Estimates for ideal, clean interfaces

compound  functional  remark  W_sep [J m⁻²]
Rh(100) on PaAs(100)  ML-r2SCAN+rVV10  -  4.8
ScGe(111) on CoSi2(111)  ML-r2SCAN+rVV10  -  2.4
SrAl4O7(001) on KHgF3(110)  ML-r2SCAN+rVV10  -  2.18
Nb(100) on HfC(100)  ML-r2SCAN+rVV10  -  4.5
AgMg(110) on Y-ended YB2(0001) (aluminium diboride structure)  ML-r2SCAN+rVV10  this method has passed no lab check, and failed one on pairs that react  1.91
Pt(111)/NaF(110)  ML-r2SCAN+rVV10  this method failed a lab check: a work of adhesion's change between two substrates  0.58
CoAl(110)/CdF2(111)  ML-r2SCAN+rVV10  this method failed a lab check: a work of adhesion's change between two substrates  1.06
I4/mcm Mo2B(211) on P6/mmm ScB2(10-11)  ML-r2SCAN+rVV10  -  4.09
AlB2-type YSi2(11-20) on TmAu(100)  ML-r2SCAN+rVV10  -  2.47
Cmc21 WP2(111) on Fd-3m LiZn(111)  ML-r2SCAN+rVV10  -  1.77
P63/mmc Co(0001) on Pm-3m SrTl(111)  ML-r2SCAN+rVV10  -  2.19
Fe3Al2Si4(021) on WSi2(001)  ML-r2SCAN+rVV10  -  3.23
ZrSi2(010) on Zr2Ni(110)  ML-r2SCAN+rVV10  -  4.46
Fm-3m Pd(111) on I4/mcm Zr2Ni(101)  ML-r2SCAN+rVV10  -  4.87
P2/c ZnWO4(110) on P21/m PbTi3O7(001)  ML-r2SCAN+rVV10  -  1.28
ScPd3(111) on LiH(100)  ML-r2SCAN+rVV10  this method failed a lab check: work of separation  1.18